Estimates, from a fitted model

# ML-estimated volume per atom [Å³]; ML-estimated bulk modulus [GPa]; ML-estimated highest phonon frequency [THz]
K5Si8Cl3IOF2: 24.5, 25, 21.5
Fd-3m Zn₀.₉₁Mg₀.₀₄Mn₀.₀₃Fe₀.₀₄Al₁.₈₃₀₈V₀.₁₅₉₂O₄: 9.63, 200, 23.7
Eu₂Ti₂Te₂O₅: 16.84, 90, 17.1
MgC₂Mo₂(OF)₆: 13.02, 30, 43.8
C₇H₃Br₂Cl₂IN₃: 17.12, 10, 91.1
Br₁₃Cd₄Rb₃Yb₂: 34.5, 16, 6.31
P2 CrYMn₂O₆: 10.66, 170, 21.2
As₃Na₂Ru₂: 19.62, 50, 9.11
B₇Cl₅: 16.23, 25, 38.9
Ag₅BiSe₃I₂: 25.9, 36, 5.71
Nd₄AsBrO₈: 15.81, 110, 23.3
TaGeCo: 14.20, 210, 9.39
Rb₃La₃Xe₂F₁₆: 18.42, 31, 14.9
I4₁/amd Mn(AuS)₂: 20.2, 58, 10.8
Yb₄Mg₅Ge₆: 21.5, 62, 8.08
Cs₂NiSr(CN)₆: 20.5, 31, 63.7
MgBi4Rh6: 18.30, 140, 8.35
KCa2SnS4Cl: 26.3, 30, 12.0
RbZnSi₃PO₁₀: 14.27, 65, 37.5
LuGeMo: 18.70, 130, 8.03
Tm3Zn4Ge4: 19.04, 80, 6.93
KAlAsO₄F: 12.91, 71, 29.0
O5N6I: 15.70, 9, 55.4
SnCdC₄S₄N₄: 20.8, 11, 64.0
iridium tetrafluoride: 12.98, 32, 20.4
P-1 Ga₅AgSTe₂IO₁₀: 17.11, 52, 28.4
BaNaGdSi3O9: 13.94, 90, 32.1
SrYb₂CoSnGe₃: 21.9, 71, 7.87
Na₃Cu₂F₇: 12.08, 48, 16.7
Cs2LiFeF6: 16.46, 34, 16.3
Te₄Sr₂O: 30.8, 33, 10.9
PrNiB₅O₁₀: 9.01, 170, 40.7